Estimates only: a machine-learned model predicted what each named method would give, and no value below is a calculation or measurement. Some random noise has been added.

In ML-r2SCAN, the relaxed separation work (lower of the values for leaving the impurity on the film or on the substrate) associated with In(101) on Al-ended Ta2AlC(0001) (211 MAX structure) with 12.3 atoms/nm² of B trapped beneath the film (remark: not checked against measurements) is 0.6 J/m².
System: Os(0001) on corundum-type Al2O3(0001) with 3.8 Si atoms per square nanometre trapped beneath the film (remark: not checked against measurements); functional: ML-r2SCAN; relaxed work of separation (impurity left on the energetically preferred surface): 1.43 J/m².
The ML-r2SCAN number for the segregation energy (best interface site versus semiconductor bulk, negative values favour pile-up) of an interstitial Na atom at the plane of contact between TiAl and Si(110) (remark: an idealized interface) is about -2.64 eV.
For NiAl(110) on Ni2B(112) (CuAl2 structure) with 1.1e15 F atoms per square centimetre trapped beneath the film (remark: this method has passed no lab check, and failed one on pairs that react), the relaxed film-substrate work of separation at the ML-r2SCAN+rVV10 level of theory is 0.7 J/m2.
What does ML-HSE06 give for the neutral-pair binding energy (positive when the pair is more stable than its separate neutral parts) of interstitial Cu directly beside Cd at a site normally held by Si in SiGe? 1.37 eV.
The entry for interstitial Hf in the interfacial region of amorphous Ho0.7Si0.3O1.41N0.16/Ge(001) (remark: an idealized interface; a learned potential made the glass) records the ML-r2SCAN interfacial dopant segregation energy as about -7.5 eV.
With the ML-r2SCAN functional, the dopant segregation energy for one Sc atom in an interstitial position at the interface of Si(001) with an overlayer of amorphous Y0.8Al0.2O1.5 (remark: an idealized interface; a learned potential made the glass) works out to -3.24 eV.
For substitutional C on the Si site in the interfacial region of La5Si3/Si(001) (remark: an idealized interface), the ML-r2SCAN interfacial segregation energy (energy at the preferred interface site, taking the semiconductor interior as zero) is about -0.7 eV.
With ML-r2SCAN, the interfacial segregation energy for P at a site normally held by Ge at the interface of Mo (bcc) on Ge(110) (remark: an idealized interface) is about -1.3 eV.
According to ML-r2SCAN, the interface segregation energy (lowest-energy interface site minus semiconductor bulk site) for a single vanadium interstitial at the interface that Si(111) forms with IrO2 (remark: an idealized interface) equals about -2.43 eV.
ML-HSE06 predicts the neutral complex binding energy for a pair of adjacent defects in monolayer MoTe2 comprising an added Ru atom on top of the layer and Sn on the Te sublattice to be about 1.25 eV.
If you need the binding energy for an interstitial Zr atom and the Nb interstitial side by side in bulk 2H-WS2 (remark: all defects neutral), ML-HSE06 gives 0.61 eV.
Going by ML-r2SCAN, the minimum segregation energy (interface minus semiconductor interior, at the most favourable site) for substitutional Se on the Si site placed at the NiSi2-on-Si(110) interface (remark: an idealized interface) should be about -1.22 eV.
[ML-HSE06] The association energy (energy released on pairing, with all species neutral) for N at a site normally held by Ge and Al occupying one Ge site side by side in SiGe, ordered as zinc blende (the real alloy is random) is 1.22 eV.
